Properties predicted by machine learning for possibly hypothetical materials (not simulated directly):

Task: estimate the ML-DFT (r2SCAN) result for silicon dissolved at low concentration in A15 wolfram.
Answer: dissolution energy from the elemental solute 0.19 eV

Task: estimate the ML-r2SCAN+rVV10 result for the (01-1) surface of Sr4TiN4 (space group P-1).
Answer: surface energy 0.96 J m⁻²

Task: estimate the ML-hybrid DFT (HSE06) result for the (101) surface of Ba2ZnS3 (space group Pnma) (from the bulk band edges).
Answer: ionisation energy 4.69 eV

Task: estimate the ML-HSE06 + SOC result for Al0.9375Ga0.0625As/GaAs0.3125P0.6875 on GaAs(001) (remark: this method failed a lab check).
Answer: conduction band step from Al0.9375Ga0.0625As to GaAs0.3125P0.6875 0.06 eV